Neural-network predictions for real and hypothetical materials (not calculations):

[ML-HSE06] monoclinic SbTeO3N in P21/c, no. 14, (100) surface plane, from the bulk band edges: IP = 6.40 eV